Surrogate-model predictions

We ran ML-estimated r2SCAN+rVV10 on Ni3P(101) on Se(10-10) (remark: this method failed a lab check: work of separation) and found that its work of separation W_sep is 2.14 J m⁻².